Approximate values from a learned model for materials that may not exist (not simulated directly):

| Crystal | Symmetry | Functional | Remark | Result |
|---|---|---|---|---|
| Ni3Si(100)/cubic C(100) interface, lattice match 4 | - | ML-r2SCAN+rVV10 with HSE06 band edges | this method failed a lab check | n-type Schottky barrier height 4.32 eV |
| interface between AuNi and amorphous HfO2 | - | ML-r²SCAN | a learned potential made the glass; this method failed a lab check | effective workfunction Φ_eff 4.62 eV |
| MgSe(10-10) slab | P3_221 | ML-r2SCAN+rVV10 | - | surface energy σ 0.56 J m-2 |
| BaNdGaO4 | P2_12_12_1 | ML-r2SCAN+rVV10 | - | modulus of rigidity (G) 59 GPa |